These calculated values have been blurred a little, so none is exact.

At the approximate DFT-r2SCAN level, the lowest energy found at a separation of 4.63 Å relative to the nearest-neighbor pair (charge state -1) for the complex formed by Hf replacing Zr and N replacing O in monoclinic ZrO$_2$ (P2$_1$/c, monoclinic) is about 0.4 eV.
When a vertical Cu$_2$WS$_4$/MoSTe heterostructure of monolayers (remark: this method failed a lab check: barrier for holes) is treated with approximate r2SCAN+rVV10 with HSE06 band edges, the VBM of MoSTe relative to Cu$_2$WS$_4$ is 1.3 eV.
For the complex formed by Ta replacing Hf and a N interstitial in monoclinic HfO$_2$ (P2$_1$/c, monoclinic) (remark: Ta_Hf–N_i can rearrange into a lower defect; N_i can rearrange into a lower defect), we find the approximate DFT-HSE06 binding energy E$_b$ (energy cost of separating the pair) for neutral pair from neutral constituents to be about 2.61 eV.
As for C in place of Ge or Si at the interface of Si0.5Ge0.5 on Si(001) (1.69×10¹⁴ per cm²) (remark: the alloy is an ordered stand-in), the total energy with the impurity replacing Si in the interior of Si minus that with it at the main interface site with approximate DFT-r2SCAN comes out at about 0.0 eV.
Note on vacancy-assisted diffusion of substitutional Ge on Pt sites in fcc Pt: energy of vacancy formation with approximate DFT-r2SCAN is 0.87 eV.
Estimated interface segregation energy with respect to a bulk-like site in GaN for Zn substituting for Ga or In at the In$_{0.25}$Ga$_{0.75}$N/GaN(0001) interface (2.85×10¹⁴ per cm²) (approximate DFT-HSE06): -0.1 eV.
Applied to the fluorine interstitial defect at the interface formed by Si$_{0.75}$Ge$_{0.25}$ on the (001) face of silicon (1.69×10¹⁴ per cm²) (remark: the alloy is an ordered stand-in), approximate DFT-HSE06 gives the ΔE (interface interstitial minus main interface site) as 0.0 eV.
This section concerns a film of CoSn$_2$ on ZnO (000$\bar{1}$) (remark: this method failed its lab check), whose n-type Schottky barrier height in approximate r2SCAN with HSE06 band edges is about -0.05 eV.
Result for Zn substituting for Al or Ga at the Al$_{0.5}$Ga$_{0.5}$As/GaAs(001) interface (1.56×10¹⁴ per cm²), approximate DFT-r2SCAN level, energy on the Ga site in the first atomic layer of Al$_{0.5}$Ga$_{0.5}$As relative to the main interface site: 0.06 eV.
We consider the complex formed by Ca replacing Ga and Fe replacing Ga in beta-Ga$_2$O$_3$ (C2/m, monoclinic), for which the approximate PBE0 binding energy E$_b$ (energy cost of separating the pair) for Ca$_{Ga}^{×}$ + Fe$_{Ga}^{×}$ → (Ca$_{Ga}$–Fe$_{Ga}$)$^{×}$ is about 0.38 eV.
The trap level E$_t$ − E$_v$ (+/0) for the complex formed by S replacing N and a N vacancy defect in c-BN (remark: S_N–v_N(0) can rearrange into a lower defect; S_N–v_N can rearrange into a lower defect), according to approximate DFT-HSE06, is 4.0 eV.
For reference, the approximate DFT-r2SCAN band offset shift (In$_{0.25}$Ga$_{0.75}$As − GaAs) for Sc substituting for Ga or In at the In$_{0.25}$Ga$_{0.75}$As/GaAs(001) interface (0.78×10¹⁴ per cm²) is about 0.0 eV.
Method: approximate HSE06+SOC; property: VBM of Al$_{0.5625}$Ga$_{0.4375}$Sb relative to In$_{0.3125}$Ga$_{0.6875}$As$_{0.5625}$Sb$_{0.4375}$; structure: an Al$_x$Ga$_{1-x}$Sb (x = 0.5625)/In$_{0.3125}$Ga$_{0.6875}$As$_{0.5625}$Sb$_{0.4375}$ heterostructure, pseudomorphic on InAs(001); value: about 0.09 eV.
Next is Te_As at the AlAs/GaAs(001) interface (0.78×10¹⁴ per cm²), where approximate DFT-r2SCAN puts the interface segregation energy with respect to a bulk-like site in AlAs at about 0.0 eV.
For the binding energy E$_b$ (energy cost of separating the pair) for Nb$_{Sn}^{•}$ + Sb$_{Sn}^{•}$ → (Nb$_{Sn}$–Sb$_{Sn}$)$^{••}$ for the complex formed by Nb replacing Sn and Sb replacing Sn in rutile SnO$_2$ (P4$_2$/mnm, tetragonal), the approximate DFT-HSE06 value is about -0.27 eV.
